* Sc2ZrAu2 in Cmcm: ML-r2SCAN isochoric specific heat capacity (298 K) 0.206 J g⁻¹ K⁻¹